Rough figures, taken from calculations and perturbed at random

Mg on Hf's site next to S on O's site in monoclinic HfO2 (P21/c) was studied in approximate HSE06, where its E_b for (Mg(Hf)-S(O)) (q = 0) from Mg(Hf) (q = -2) + S(O) (q = +2) (isolated defects minus complex) equals 2.28 eV.